Machine-learning estimates, not calculations

At the ML-r²SCAN+rVV10 level, a film of La2BiO2(103) [I4/mmm] on Fe(110) [Im-3m] shows a work of separation per unit area of 1.8 J/m^2.

According to ML-r²SCAN+rVV10, a film of Pd5B2(100) [C2/c] on InTe(110) [Fm-3m] has a work of separation per unit area of 2 J/m^2.

At the ML-r²SCAN+rVV10 level, Pm-3n V3Ge(110) on Pm-3m MgAu(110) shows a work of separation per unit area of 2.9 J/m^2.

According to ML-r²SCAN+rVV10, a film of NbTe4(111) [P4/mcc] on YB12(111) [Fm-3m] has a work of separation per unit area of 1.6 J/m^2.

According to ML-r²SCAN+rVV10, a film of PtGe(001) [Pnma] on AlAs(100) [F-43m] (remark: this method failed a lab check: work of separation) has a work of separation per unit area of 1.9 J/m^2.

According to ML-r²SCAN+rVV10, a film of MoS2(0001) [P6_3/mmc] on TaON(100) [P2_1/c] has a work of separation per unit area of 0.3 J/m^2.

At the ML-r²SCAN+rVV10 level, a film of Ti2AlC(0001) [P6_3/mmc] on YbPd(111) [Pm-3m] shows a work of separation per unit area of 3.6 J/m^2.

According to ML-r²SCAN+rVV10, a film of NbSe2(0001) [P6_3/mmc] on Li2CeP2(0001) [P-3m1] (remark: this method failed a lab check: work of separation) has a work of separation per unit area of 0.6 J/m^2.

At the ML-r²SCAN+rVV10 level, a film of LaMg3(111) [Fm-3m] on Mg3Sb2(0001) [P-3m1] (remark: this method failed a lab check: work of separation) shows a work of separation per unit area of 1.4 J/m^2.

At the ML-r²SCAN+rVV10 level, Pnma NiSi(011) on P2/c MgWO4(010) (remark: this method failed a lab check: work of separation) shows a work of separation per unit area of 0.9 J/m^2.

At the ML-r²SCAN+rVV10 level, a film of Ta3Al2C(110) [P4_132] on ScNi2(110) [Fd-3m] shows a work of separation per unit area of 4.4 J/m^2.

At the ML-r²SCAN+rVV10 level, the Ta-ended TaN(10−12) (tungsten carbide type)/Ce(001) interface (remark: this method has passed no lab check, and failed one on pairs that react) shows an interface separation energy of 3.1 J/m^2.

According to ML-r²SCAN+rVV10, a film of MgCl2(0001) [P-3m1] on CaSnO3(0001) [R-3] has a work of separation per unit area of 0.3 J/m^2.

At the ML-r²SCAN+rVV10 level, a film of Cu2ZnGeS4(110) [I-42m] on Cs2PbCl6(110) [Fm-3m] shows a work of separation per unit area of 0.3 J/m^2.

According to ML-r²SCAN+rVV10, a film of Nb4N5(001) [I4/m] on Li(100) [Im-3m] has a work of separation per unit area of 2 J/m^2.

At the ML-r²SCAN+rVV10 level, Fd-3m ScNi2(100) on Im-3m Mo(110) shows a work of separation per unit area of 4.1 J/m^2.

According to ML-r²SCAN+rVV10, a film of CoSi2(111) [Fm-3m] on C(111) [Fd-3m] (remark: this method failed a lab check: work of separation) has a work of separation per unit area of 4.8 J/m^2.

At the ML-r²SCAN+rVV10 level, a film of HfMo2(100) [Fd-3m] on CsF(100) [Fm-3m] (remark: this method failed a lab check: work of separation) shows a work of separation per unit area of 0.8 J/m^2.

According to ML-r²SCAN+rVV10, a film of Gd2BiO2(001) [I4/mmm] on YSi2(103) [I4_1/amd] has a work of separation per unit area of 2 J/m^2.

At the ML-r²SCAN+rVV10 level, a film of TiSb2(101) [I4/mcm] on HgCdTe2(112) [P-4m2] [zincblende (110)] (remark: this method failed a lab check: work of separation) shows a work of separation per unit area of 0.8 J/m^2.

At the ML-r²SCAN+rVV10 level, a film of Cu(111) [Fm-3m] on Rh2P(110) [Fm-3m] shows a work of separation per unit area of 2.9 J/m^2.

At the ML-r²SCAN+rVV10 level, P6/mmm TiB2(10-12) on P-31m PbSb2O6(11-20) (remark: this method failed a lab check: work of separation) shows a work of separation per unit area of 3.7 J/m^2.

According to ML-r²SCAN+rVV10, a film of Ca4As2O(001) [I4/mmm] on ZrCoBi(110) [F-43m] has a work of separation per unit area of 1.1 J/m^2.

According to ML-r²SCAN+rVV10, Fm-3m Co2FeAl(100) on Pnma ZrPtGe(100) has a work of separation per unit area of 4.4 J/m^2.

According to ML-r²SCAN+rVV10, a film of LaPb3(100) [Pm-3m] on ZrN(100) [Fm-3m] has a work of separation per unit area of 1.3 J/m^2.

At the ML-r²SCAN+rVV10 level, the B-ended CuAl2-structured Ta2B(001)/Ir(001) interface (remark: this method has passed no lab check, and failed one on pairs that react) shows an interface separation energy of 6 J/m^2.

According to ML-r²SCAN+rVV10, a film of Ag3Sn(001) [Pmmn] on BaZnOS(010) [Cmcm] (remark: this method failed a lab check: work of separation) has a work of separation per unit area of 0.7 J/m^2.

According to ML-r²SCAN+rVV10, a film of YGe3(010) [Cmcm] on NiSb(10-10) [P6_3/mmc] has a work of separation per unit area of 2.2 J/m^2.

At the ML-r²SCAN+rVV10 level, P63/mmc Ti3Al(10-10) on Fm-3m Pt(100) shows a work of separation per unit area of 6.3 J/m^2.

According to ML-r²SCAN+rVV10, Pm-3m HoRh(100) on Cmcm AgCuS(100) (remark: this method failed a lab check: work of separation) has a work of separation per unit area of 2.6 J/m^2.

According to ML-r²SCAN+rVV10, a film of Nb2Se(001) [C2/m] on CaMg2As2(10-11) [P-3m1] (remark: this method failed a lab check: work of separation) has a work of separation per unit area of 0.8 J/m^2.

At the ML-r²SCAN+rVV10 level, a film of Tm(0001) [P6_3/mmc] on TiGe2(111) [Fddd] shows a work of separation per unit area of 3.1 J/m^2.